# Predictions of a model fitted to DFT (not first-principles results)

ML-r²SCAN run on Sr2Ca6Zn3Sb3 in P-4m2 finished: shear modulus = 23.7 GPa
an ML model of a learned potential run on Si0.85Mg0.11Y0.04OxNy glass (N/(N+O) = 0.06) finished: density = 2.43 g/cm³